amorphous In75Pb15Bi10 oxide by ML-DFT (r2SCAN) (remark: a learned potential made the glass) => static dielectric constant 18
amorphous Ge34Ga9Se57 by ML-r2SCAN with HSE06's shift (remark: a learned potential made the glass; this method failed a lab check) => predicted Tauc gap 1.3 eV